# ML estimates for real and hypothetical materials (not simulated directly)

With ML-r²SCAN+rVV10, we obtain for glassy Zr0.69Al0.31O0.503N0.895 (remark: a learned potential made the glass) a material density of 5.0 g/cm3.

Calculations on amorphous Mo91Co9 oxide with ML-r²SCAN+rVV10 (remark: a learned potential made the glass) yield a material density of 4.6 g/cm3.

With ML-HSE06, we obtain for the (02-21) face of AgLiS2O8 (R3) (from the bulk band edges) an E_vac − E_VBM of 9.2 eV.

Calculations on BaBeB4O8 (P21) with ML-r²SCAN yield a shear modulus G of 95 GPa.